Estimated by a model fitted to DFT

estimated r2SCAN+rVV10 gives a film of tetragonal SrHCl(001) on tetragonal CdSnAs2(100) a work of separation of 0.16 J/m². estimated r2SCAN+rVV10 predicts that a film of hexagonal MgB2(10-11) on rhombohedral Ca2PI(0001) (remark: this method failed a lab check: work of separation) has a work of separation of 0.27 J/m². estimated r2SCAN+rVV10 predicts that I4/mcm Hf2Ge(211) on R-3m Ge4As2Te7(0001) (remark: this method failed a lab check: work of separation) has a work of separation of 1.5 J/m². estimated r2SCAN+rVV10 gives a film of tetragonal CuAl2(101) on rhombohedral Sr2NBr(10-14) (remark: this method failed a lab check: work of separation) a work of separation of 1.34 J/m². estimated r2SCAN+rVV10 predicts that a film of hexagonal Mg(0001) on orthorhombic MoP2(010) has a work of separation of 1.61 J/m². estimated r2SCAN+rVV10 predicts that a film of cubic Nb3Sn(110) on monoclinic Lu2WO6(101) (remark: this method failed a lab check: work of separation) has a work of separation of 2.61 J/m². estimated r2SCAN+rVV10 predicts that a film of tetragonal TiH2(101) on cubic Ti2C(111) has a work of separation of 3.99 J/m². estimated r2SCAN+rVV10 predicts that a film of bcc Nb(110) on cubic SnTe(100) (remark: this method failed a lab check: work of separation) has a work of separation of 2.69 J/m². estimated r2SCAN+rVV10 predicts that I-42d ZnSnP2(110) on Cmc21 BaMgF4(010) has a work of separation of 0.63 J/m². estimated r2SCAN+rVV10 predicts that I4/mcm Hf2Si(101) on C2/m CuAl(11-2) has a work of separation of 3.53 J/m². estimated r2SCAN+rVV10 predicts that a film of hexagonal PtSn(10-11) on CsCl-type NdCd(110) has a work of separation of 2.83 J/m². estimated r2SCAN+rVV10 predicts that P63/mmc Hf2S(10-10) on P63/mmc Ti(0001) has a work of separation of 3.38 J/m². estimated r2SCAN+rVV10 predicts that a film of cubic YbHg(110) on SiC(110) (F-43m) (remark: this method failed a lab check: work of separation) has a work of separation of 2.26 J/m². estimated r2SCAN+rVV10 predicts that P63/mcm Mn5Ge3(10-10) on Pm-3m SrTl(111) has a work of separation of 1.58 J/m². estimated r2SCAN+rVV10 predicts that a film of trigonal Ta2C(01-11) on L12 NbIr3(110) has a work of separation of 5.55 J/m². estimated r2SCAN+rVV10 gives a film of hexagonal Ru(0001) on rutile CoF2(101) (remark: this method failed a lab check: work of separation) a work of separation of 1.27 J/m². estimated r2SCAN+rVV10 gives Pnma Pt3Ge2(101) on P63/m Si3N4(10-10) (remark: this method failed a lab check: work of separation) a work of separation of 1.74 J/m². estimated r2SCAN+rVV10 gives a film of TaN(10-10) (P-62m) on trigonal Ta2C(10-10) a work of separation of 5.64 J/m². estimated r2SCAN+rVV10 predicts that Hf(0001) on NaF(110) (rock salt structure) (remark: this method failed a lab check: a work of adhesion's change between two substrates) has a work of separation of 0.93 J/m². estimated r2SCAN+rVV10 predicts that a film of hexagonal TiB2(10-11) on rhombohedral CaMgC2O6(21-34) (remark: this method failed a lab check: work of separation) has a work of separation of 0.76 J/m². estimated r2SCAN+rVV10 gives a film of tetragonal Mo5Si3(110) on orthorhombic K2S3(110) (remark: this method failed a lab check: work of separation) a work of separation of 1.59 J/m². estimated r2SCAN+rVV10 gives a film of monoclinic Lu2WO6(101) on rhombohedral AlF3(01-12) a work of separation of 1.39 J/m². estimated r2SCAN+rVV10 gives a film of tetragonal AgYTe2(101) on orthorhombic BaPdS2(010) a work of separation of 0.39 J/m². estimated r2SCAN+rVV10 predicts that Pm-3m MgPd(111) on Im-3m Ta(110) has a work of separation of 3.55 J/m².